Estimated by a model fitted to DFT

wurtzite ZnO (P63mc), one Ca atom in place of a host Zn atom and one Cu atom in place of a host Zn atom on neighbouring sites by ML-HSE06 (remark: shallow levels aren't counted) → transition level above valence band (+1/0) 0.2 eV
wurtzite BeO (P63mc), Mo_Be-Zr_Be complex by surrogate HSE06 → reaction energy gain for Mo_Be(+1) + Zr_Be(+2) → Mo_Be–Zr_Be(+3) -1.11 eV
diamond cubic Si (Fd-3m), Ag on Si's site next to P on Si's site by surrogate HSE06 → binding energy evaluated at mid-gap 0.94 eV
4H-SiC, nearest-neighbor pair of fluorine at a carbon site and boron on the carbon site by ML-estimated HSE06 → neutral binding energy 3.26 eV
orthorhombic Si2N2O, nearest-neighbour pair of one F atom in place of a host O atom and substitutional Li on the Si site by surrogate HSE06 (remark: shallow levels aren't counted) → -1/-2 ionization level above the VBM 2.23 eV
zinc-blende BAs, Ge_B-V_B pair with charge 0 by ML-predicted r2SCAN → diffusion barrier 3.72 eV
h-BN (P63/mmc), In substituting for B paired with Mg at a B site by ML-estimated HSE06 → binding energy (positive if they attract) (In_B(0) + Mg_B(-1) → In_B–Mg_B(-1)) 0.27 eV
SnO, C interstitial in the +2 charge state, tetragonal by ML-predicted r2SCAN → energy barrier for diffusion (excluding formation) 1.02 eV
low quartz (SiO2), vacant Si site and an interstitial Na atom on neighbouring sites by ML-predicted HSE06 → binding energy (positive if they attract) (between neutral defects) 5.52 eV
wurtzite GaN, 1NN complex of a single Cd atom replacing Ga with one Fe atom in an interstitial position by ML-predicted HSE06 (remark: shallow levels aren't counted) → ε(+1/0) − E_V 1.49 eV
rhombohedral LaAlO3, +3 state of Sc atom at an interstitial site by estimated r2SCAN → migration barrier 1.86 eV
β-Ga2O3, Li_i-Li_i complex by ML-HSE06 → binding energy when E_F lies at the host's own trapped hole's level -0.19 eV